Surrogate-model predictions

We ran ML-estimated HSE06 hybrid DFT on C on Hf's site next to Lu on Hf's site in monoclinic HfO2 [P21/c] and found that its E_bind (C_Hf (q = +1) + Lu_Hf (q = -1) -> (C_Hf-Lu_Hf) (q = 0), energy cost of separating the pair) is 0.78 eV.
When the Ge_C-C_Si associate in 4H-SiC [P6₃mc, no. 186] is calculated with surrogate HSE06 hybrid DFT, the E_bind (Fermi level in the middle of the gap, energy cost of separating the pair) is 1.46 eV.